| Crystal | Symmetry | System | Functional | Remark | Result |
|---|---|---|---|---|---|
| hafnium platinum germanide Hf₂PtGe₂ | C2/m, No. 12 | - | ML-r2SCAN | - | predicted band gap 0.00 eV |
| GeSi₈C₉ | P3m1, No. 156 | - | ML-r²SCAN+rVV10 | - | predicted band gap 2.08 eV |
| intermetallic ScTi₅Zn₆ | C2/m, No. 12 | - | ML-HSE06 | - | predicted band gap 0.00 eV |
| sodium neodymium sulfide NaNdS₂ | R3̄m, No. 166 | - | ML-r2SCAN | - | static permittivity 14.1 |
| GeS monolayer/Y(0001) | - | - | ML-r²SCAN+rVV10 with HSE06 band edges | this method failed a lab check | electron barrier 1.15 eV |
| Si₃ZnN | Cmcm, No. 63 | (130) surface | ML-r2SCAN | - | surface energy 0.94 J/m2 |
| amorphous Al60As25Ta15 oxide | - | - | an ML model of a learned potential | - | density 4.03 g/cm³ |
| lithium selenide (Li₂Se) | Fm3̄m, No. 225 | Hᵢ defect | an ML model of the study of a defect (r²SCAN, against HSE06's band edges) | further charges may be stable | defect's formation energy in mid-gap, under the growth that favours it 2.32 eV |
| vanadyl arsenate (VO(AsO₄)) | P1̄, No. 2 | - | ML-r2SCAN | without LO-TO splitting | top optical phonon 1022 cm-1 |
| CaBCuO₄ | P2₁, No. 4 | neutral V_O defect, oxygen chemical potential at its upper limit | ML-r2SCAN | - | defect formation energy 1.10 eV |
| Rh(111) on InTaO4(010) (wolframite structure) | - | - | ML-r²SCAN+rVV10 with HSE06 band edges | - | electron barrier 2.04 eV |
| La₃Y₅HfSi₆Au₆ | Pmm2, No. 25 | - | ML-r2SCAN | - | plasma frequency 2.32 eV |
| Pm-3m MgAu(100) on P-3m1 HfS2(0001) | - | - | ML-r²SCAN+rVV10 with HSE06 band edges | this method failed a lab check | electron barrier 0.21 eV |
| SrEuGe₂Se₄ | P2, No. 3 | - | ML-r2SCAN | - | energy of formation -1.26 eV/atom |
| In₆Sn₈Ge₄Bi₃ | I4̄2m, No. 121 | - | ML-r2SCAN | - | shear modulus 17.9 GPa |
| Ca5SrZn4 | P4/mmm | - | ML-r2SCAN | - | energy of formation -0.16 eV/atom |